At the ML-r2SCAN+rVV10 with HSE06 band edges level, 1L ZrNCl supported on TiC(100) (remark: this method failed a lab check) shows an electron barrier of 0.20 eV.
According to ML-r2SCAN on a learned potential's paths, O diffusion via vacancies in orthorhombic RaNb₂O₆ (radium niobium oxide) [Pbam] (ion charge: -2, path: the easiest) has a migration barrier of 0.59 eV.
At the ML-r2SCAN+rVV10 level, orthorhombic HfSnSe₃ (hafnium tin selenide) [Pnma] shows a mean electron effective mass of 0.68 m_e.
According to ML-r2SCAN with HSE06 band edges, IrO₂ on β-Ga₂O₃(100) (remark: this method failed a lab check) has an electron barrier of 1.74 eV.
At the ML-r2SCAN meta-GGA level, a neutral Ti vacancy in Hf15Mg16Ti3N4 [P-6m2] (Ti-rich) shows a formation energy of 2.43 eV.
At the ML-r2SCAN meta-GGA level, the (100) face of tetragonal Zr₄Mn₂InSn intermetallic [P-4m2] shows a surface energy of 1.55 J/m2.
According to ML-HSE06 hybrid DFT, orthorhombic KZn₄(PO₄)₃ [Pccn] has a predicted band gap of 5.63 eV.
At the ML-HSE06 with spin–orbit coupling level, the interface of GaAs with In₀.₁₂₅Ga₀.₈₇₅As₀.₅P₀.₅, (001) orientation, at the in-plane lattice constant of AlAs (remark: this method failed a lab check) shows an electron barrier from the first layer into the second of 0.15 eV.
At the ML-r2SCAN meta-GGA level, the rhombohedral SbY₃Te₆(10-14) surface [R-3] shows an ionization energy of 5.23 eV.
According to ML-HSE06 hybrid DFT, Ra16SrPt7O24 [Amm2] has a predicted band gap of 1.64 eV.
At the ML-r2SCAN meta-GGA level, CsNbS3 [P21/c] shows a bulk modulus of 17.2 GPa.
At the ML-GW (G₀W₀@r2SCAN) level, orthorhombic SrCaGa₄O₈ (strontium calcium gallium oxide) [Cmc2₁] shows a predicted band gap of 5.76 eV.